Neural-network predictions

## BeAl2O4 (101)/Os (0001) interface
ML-r2SCAN+rVV10 results
remark: this method failed a lab check
reversible work per unit area to separate the interface into two free surfaces: 1.43 J m-2

## Ti-ended Ti2GaC (0001)/TiN (001) interface
ML-r2SCAN+rVV10 results
remark: this method failed a lab check
reversible work per unit area to separate the interface into two free surfaces: 2.98 J m-2

## Pd(001) on MgO(110) (rock salt structure)
ML-r2SCAN+rVV10 results
remark: this method failed a lab check
reversible work per unit area to separate the interface into two free surfaces: 1.95 J m-2

## Hf-ended SrHfO3 (010)/Cd (0001) interface
ML-r2SCAN+rVV10 results
remark: this method failed a lab check
reversible work per unit area to separate the interface into two free surfaces: 0.70 J m-2

## Pt2Si (101)/TiAl (101) interface
ML-r2SCAN+rVV10 results
remark: this method failed a lab check
reversible work per unit area to separate the interface into two free surfaces: 3.51 J m-2

## TaSi2 (0001)/Co (0001) interface
ML-r2SCAN+rVV10 results
remark: this method failed a lab check
reversible work per unit area to separate the interface into two free surfaces: 4.69 J m-2

## Ir(001) on Sb2O3(100) (valentinite structure)
ML-r2SCAN+rVV10 results
remark: this method failed a lab check
reversible work per unit area to separate the interface into two free surfaces: 1.22 J m-2

## polar orthorhombic hafnia-structured ZrO2 (110)/Bi (0001) interface
ML-r2SCAN+rVV10 results
remark: this method failed a lab check
reversible work per unit area to separate the interface into two free surfaces: 0.52 J m-2

## YF3 (010)/RuAl (110) interface
ML-r2SCAN+rVV10 results
remark: this method failed a lab check
reversible work per unit area to separate the interface into two free surfaces: 0.43 J m-2

## WB (112)/NiAl (110) interface
ML-r2SCAN+rVV10 results
remark: this method failed a lab check
reversible work per unit area to separate the interface into two free surfaces: 3.47 J m-2

## YTaO4 (010)/Co (0001) interface
ML-r2SCAN+rVV10 results
remark: this method failed a lab check
reversible work per unit area to separate the interface into two free surfaces: 0.84 J m-2

## Al-ended Ti2AlC (0001)/Cu (001) interface
ML-r2SCAN+rVV10 results
remark: this method failed a lab check
reversible work per unit area to separate the interface into two free surfaces: 3.42 J m-2

## Sr(001) on NiSi(011) (MnP structure)
ML-r2SCAN+rVV10 results
remark: this method failed a lab check
reversible work per unit area to separate the interface into two free surfaces: 2.14 J m-2

## Sr-ended SrVO3 (001)/Mo (110) interface
ML-r2SCAN+rVV10 results
remark: this method failed a lab check
reversible work per unit area to separate the interface into two free surfaces: 1.26 J m-2

## Re(0001) on MoB(112) (α-MoB structure)
ML-r2SCAN+rVV10 results
remark: this method failed a lab check
reversible work per unit area to separate the interface into two free surfaces: 5.05 J m-2

## CaWO4 (001)/CuPd (110) interface
ML-r2SCAN+rVV10 results
remark: this method failed a lab check
reversible work per unit area to separate the interface into two free surfaces: 0.68 J m-2

## BeO (11−20)/Pt3Sn (111) interface
ML-r2SCAN+rVV10 results
remark: this method failed a lab check
reversible work per unit area to separate the interface into two free surfaces: 0.63 J m-2

## Ru-ended RuSi (111)/Rh (111) interface
ML-r2SCAN+rVV10 results
remark: this method failed a lab check
reversible work per unit area to separate the interface into two free surfaces: 4.30 J m-2

## TiSi-ended Ti5Si3 (10−11)/Bi (0001) interface
ML-r2SCAN+rVV10 results
remark: this method failed a lab check
reversible work per unit area to separate the interface into two free surfaces: 1.47 J m-2

## Ti2N (111)/Sb (0001) interface
ML-r2SCAN+rVV10 results
remark: this method failed a lab check
reversible work per unit area to separate the interface into two free surfaces: 1.31 J m-2

## CoSi (110)/Ca (111) interface
ML-r2SCAN+rVV10 results
remark: this method failed a lab check
reversible work per unit area to separate the interface into two free surfaces: 2.37 J m-2

## Mg(0001) on TaN(10−10) (tungsten carbide structure)
ML-r2SCAN+rVV10 results
remark: this method failed a lab check
reversible work per unit area to separate the interface into two free surfaces: 1.76 J m-2

## ZnO (10−10)/Mg (0001) interface
ML-r2SCAN+rVV10 results
remark: this method failed a lab check
reversible work per unit area to separate the interface into two free surfaces: 1.65 J m-2

## AgMg(110) on CuAlO2(01−12) (delafossite structure)
ML-r2SCAN+rVV10 results
remark: this method failed a lab check
reversible work per unit area to separate the interface into two free surfaces: 1.10 J m-2

## MoO2 (010)/CuZn (110) interface
ML-r2SCAN+rVV10 results
remark: this method failed a lab check
reversible work per unit area to separate the interface into two free surfaces: 0.94 J m-2

## KBr (110)/CoAl (110) interface
ML-r2SCAN+rVV10 results
remark: this method failed a lab check
reversible work per unit area to separate the interface into two free surfaces: 0.40 J m-2

## Pt2Si (112)/CuZn (110) interface
ML-r2SCAN+rVV10 results
remark: this method failed a lab check
reversible work per unit area to separate the interface into two free surfaces: 2.97 J m-2

## Pd(001) on W2B(101) (CuAl2 structure)
ML-r2SCAN+rVV10 results
remark: this method failed a lab check
reversible work per unit area to separate the interface into two free surfaces: 5.04 J m-2

## Tl(0001) on WO3(001) (monoclinic tungsten trioxide structure)
ML-r2SCAN+rVV10 results
remark: this method failed a lab check
reversible work per unit area to separate the interface into two free surfaces: 0.70 J m-2

## B-ended Ta2B (001)/Zn (0001) interface
ML-r2SCAN+rVV10 results
remark: this method failed a lab check
reversible work per unit area to separate the interface into two free surfaces: 2.46 J m-2

## Ni2B (101)/Cu (111) interface
ML-r2SCAN+rVV10 results
remark: this method failed a lab check
reversible work per unit area to separate the interface into two free surfaces: 3.72 J m-2

## Al-ended Ta2AlC (0001)/Bi (0001) interface
ML-r2SCAN+rVV10 results
remark: this method failed a lab check
reversible work per unit area to separate the interface into two free surfaces: 1.00 J m-2